# A fitted model's guesses

an ML model of a learned potential run on amorphous Si0.38Al0.22Mg0.21Ta0.19O0.888N0.592 finished: density = 4.2 g/cm³